Estimates, from a fitted model

# ML-estimated fundamental gap [electron-volts]; ML-estimated incompressibility [GPa]; ML-estimated volume per atom [Å³]; ML-estimated enthalpy of formation [eV/atom]
Eu6Hf5S16: 1.18 74 23 -2.1
Bi4BrF3S4: 1.71 38.5 22 -1.1
KLiPrPSe5: 2.26 25.6 27 -1.2
In2NiO2: 0.78 108 14.4 -1.3
Rb2Ag3Sb3Se7: 1.60 21.4 29 -0.46
NdBiTe3 (space group Pnma, #62): 0.17 42.6 33 -0.9
YSiSe: 1.00 60 23 -1.4
Sr1.94Er0.06ZnO2Cu2Se2: 2.25 71 16.9 -1.7
GaSbS3: 2.13 26.4 24 -0.57
GeSb0.35Nd1.65Te4 (space group R-3m, #166): 0.49 43.3 30 -1.1
Mn0.3Mg0.7I2: 4.21 19.3 34 -1.1
Rb0.2K0.8Cl: 8.17 17.8 32 -2.3
As1.88P0.12O3 (space group P2_1/c, #14): 4.00 21.5 15.6 -1.4
V3Sb(PbO4)3: 2.63 57 14.2 -2.0
BaGeS3Cu2Se: 2.38 60 22 -0.9
NdLuFe2O6: 1.89 177 11.5 -2.8